# Machine-learning estimates for known or invented materials

Ti2Pd on a SiGe(001) substrate
functional: ML-r2SCAN with HSE06 band edges
remark: this method failed a lab check
electron barrier: 0.5 eV